ML-DD-RSH-CAM predicts that interstitial Sn in monoclinic TeSnF6 (P2/c) (remark: further charges may be stable) has a transition level above valence band (0/-1) of 4.5 eV.
ML-DFT-r2SCAN gives the (01-12) surface of rhombohedral RbNb3O6 (R-3) an ionization energy of 3.1 eV.
an ML model of a dielectric-dependent hybrid+SOC gives Ba0.5Pb0.5Hf0.75Ti0.25O3/SrHfO3 (substrate: PrScO3(001)) (remark: this method failed a lab check) an electron barrier from the first layer into the second of 1.7 eV.
ML-DFT-r2SCAN gives the (10-12) surface of trigonal LaGaSeO6 (P-31c) (from the bulk band edges) an ionization energy of 7.5 eV.